{"formula": "TiS2 contact to ML BiOCl", "xc": "ML-r2SCAN+rVV10 with HSE06 band edges", "remark": "this method failed a lab check", "n-type SBH [eV]": 1.27}
{"formula": "Zn (0001) contact to ML HfSe2", "xc": "ML-r2SCAN+rVV10 with HSE06 band edges", "remark": "this method failed a lab check", "n-type SBH [eV]": 0.22}
{"formula": "TiN (100) contact to ML SnSe", "xc": "ML-r2SCAN+rVV10 with HSE06 band edges", "remark": "this method failed a lab check", "n-type SBH [eV]": 0.09}
{"formula": "NbSe2 contact to ML PtS2", "xc": "ML-r2SCAN+rVV10 with HSE06 band edges", "remark": "this method failed a lab check", "n-type SBH [eV]": 1.40}
{"formula": "AuAl2 (111) contact to ML PtTe2", "xc": "ML-r2SCAN+rVV10 with HSE06 band edges", "remark": "this method failed a lab check", "n-type SBH [eV]": 0.79}
{"formula": "Sn (100) contact to ML α-In2Se3 (tetrahedral In down)", "xc": "ML-r2SCAN+rVV10 with HSE06 band edges", "remark": "this method failed a lab check", "n-type SBH [eV]": 0.28}
{"formula": "Co (10-10) contact to ML PtSe2", "xc": "ML-r2SCAN+rVV10 with HSE06 band edges", "remark": "this method failed a lab check", "n-type SBH [eV]": 1.10}
{"formula": "Sc (0001) contact to ML BiOCl", "xc": "ML-r2SCAN+rVV10 with HSE06 band edges", "remark": "this method failed a lab check", "n-type SBH [eV]": 0.40}